compound; symmetry; system; method; remark; result
triclinic MgMo2Se4; P-1; -; ML-r2SCAN shifted to the HSE06 gap; -; predicted onset above band gap 0.18 eV
orthorhombic Mg2SiVCu; Pmmn; -; ML-r2SCAN+rVV10; -; colour CIELAB (L*) 78
monoclinic Se2Ge2AsP3; C2; germanium-on-selenium antisite defect; ML-hybrid DFT (HSE06); further charges may be stable; transition level below conduction band (+1/0) 1.2 eV
tetragonal La5AgS8; I-4; -; ML-r2SCAN shifted to the HSE06 gap + SOC; -; efficiency of an ideal solar cell 0.5 μm thick by direct absorption 9 %